Neither calculated nor measured, every value below is a machine-learned model's estimate of what the named method would find. Some random noise has been added.

Density functional theory with estimated r2SCAN puts the interfacial work of separation for Pt(111) on B-ended TiB2(0001) (aluminium diboride structure) with Zr impurities at 9.0e14 cm⁻² where the two meet (remark: not checked against measurements) at 3.79 J/m².
According to estimated HSE06, the pair binding energy (energy of the isolated neutral defects minus that of the neutral pair) for Fe at a site normally held by In directly beside the Ni_In substitutional defect in In0.5Ga0.5As, with In and Ga in alternate (001) planes (the real alloy is mostly random) equals 0.1 eV.
In the case of Ti-ended Ti3SiC2(0001) (312 MAX structure) covered first with O at 1 monolayer coverage and then with Sn(100) (remark: not checked against measurements), the relaxed interfacial work of separation from estimated r2SCAN is about 0.4 J/m2.
According to estimated r2SCAN+rVV10, the relaxed film-substrate work of separation for Ag(111) deposited over 1.3e15 H atoms per square centimetre on Si2N2O(010) (sinoite structure) (remark: this method failed its lab check) equals 0.5 J/m2.
Based on estimated r2SCAN, the solute segregation energy (energy with the dopant at its preferred interface site less that with it in the semiconductor) for interstitial Co sitting between the Sc5Sn3 film and the Si(001) surface (remark: an idealized interface) is estimated at -1.7 eV.
The estimated r2SCAN+rVV10 functional places the relaxed film-substrate work of separation for the Ag(001)/Si-ended A15-type V3Si(111) junction incorporating 2.6 atoms of B per square nanometre (remark: this method has passed no lab check, and failed one on pairs that react) at 2.3 J/m².
The estimated r2SCAN number for the segregation energy (dopant energy at the best interface site minus that inside the semiconductor) of an interface between Ir and Si(110) containing Ta at an interstitial site (remark: an idealized interface) is -2.42 eV.
The estimated HSE06 prediction for the pair stabilization energy (energy saved by combining two neutral defects into a neutral complex) of a single Pt interstitial paired with the Ag_Si substitutional defect at nearest-neighbour distance in SiGe, ordered as zinc blende (the real alloy is random) is 1.7 eV.
Estimated HSE06 puts the binding energy for the nearest-neighbour configuration of a single Se atom replacing Ge and the Zr_Si substitutional defect in SiGe (remark: all defects neutral) at 1.7 eV.
